Estimates for ideal, clean interfaces

* trigonal MgI2(0001) grown on B3 AlSb(111)B: estimated r2SCAN+rVV10 work of separation 0.2 J/m²